Surrogate-model predictions

When a film of TiO(001) (C2/m) on TiAl<sub>3</sub>(112) (I4/mmm) is calculated with ML-estimated r2SCAN+rVV10, the interfacial work of separation is 2.28 J m⁻².
We ran ML-estimated r2SCAN+rVV10 on a film of Sn(100) (I4<sub>1</sub>/amd) on TiSi(110) (Pnma) and found that its interfacial work of separation is 1.71 J m⁻².
We ran ML-estimated r2SCAN+rVV10 on a film of Cr<sub>5</sub>B<sub>3</sub>(112) (I4/mcm) on GaSe(0001) (P-6m2) (remark: this method failed a lab check: work of separation) and found that its interfacial work of separation is 1.53 J m⁻².
We ran ML-estimated r2SCAN+rVV10 on a film of ThRh<sub>3</sub>(110) (Pm-3m) on CaZrO<sub>3</sub>(001) (Pnma) (remark: this method failed a lab check: work of separation) and found that its interfacial work of separation is 2.05 J m⁻².
When I41/amd TiO2(101) on C2/c YNbO4(010) is calculated with ML-estimated r2SCAN+rVV10, the interfacial work of separation is 0.64 J m⁻².
When P-62m CaAgAs(10-10) on Fm-3m SrSe(100) is calculated with ML-estimated r2SCAN+rVV10, the interfacial work of separation is 0.78 J m⁻².
We ran ML-estimated r2SCAN+rVV10 on P63/mmc NiAs(10-10) on P-3m1 PtSe2(0001) and found that its interfacial work of separation is 0.39 J m⁻².
When a film of TbZn(111) (Pm-3m) on YB<sub>6</sub>(111) (Pm-3m) is calculated with ML-estimated r2SCAN+rVV10, the interfacial work of separation is 2.31 J m⁻².
When a film of TbAs(100) (Fm-3m) on LaRh(111) (Cmcm) is calculated with ML-estimated r2SCAN+rVV10, the interfacial work of separation is 1.65 J m⁻².
We ran ML-estimated r2SCAN+rVV10 on a film of TiAl<sub>3</sub>(112) (I4/mmm) on Ta<sub>5</sub>Ge<sub>3</sub>(101) (I4/mcm) and found that its interfacial work of separation is 3.35 J m⁻².
We ran ML-estimated r2SCAN+rVV10 on a film of Ga(001) (Cmce) on LuIr<sub>2</sub>(111) (Fd-3m) and found that its interfacial work of separation is 3.5 J m⁻².
We ran ML-estimated r2SCAN+rVV10 on a film of K<sub>2</sub>S(110) (Fm-3m) on ZrO<sub>2</sub>(100) (Pca2<sub>1</sub>) and found that its interfacial work of separation is 0.83 J m⁻².
We ran ML-estimated r2SCAN+rVV10 on a film of Nb<sub>4</sub>N<sub>5</sub>(100) (I4/m) on NbAs(101) (I4<sub>1</sub>md) and found that its interfacial work of separation is 2 J m⁻².
When a film of CdTe(110) (F-43m) on LaScO<sub>3</sub>(001) (Pnma) is calculated with ML-estimated r2SCAN+rVV10, the interfacial work of separation is 0.68 J m⁻².
We ran ML-estimated r2SCAN+rVV10 on Pt(111)/Ta-ended tungsten carbide-type TaN(10−11) (remark: this method has passed no lab check, and failed one on pairs that react) and found that its interfacial work of separation is 5.31 J m⁻².
When a film of LuMg(100) (Pm-3m) on CoAl(100) (Pm-3m) is calculated with ML-estimated r2SCAN+rVV10, the interfacial work of separation is 4.41 J m⁻².